# Machine-learning estimates for known or invented materials (not simulated directly)

ML-r²SCAN predicts that Mg₂Pt₂Ga (space group P3̄m1) has a plasma frequency ω_p of 6.16 eV.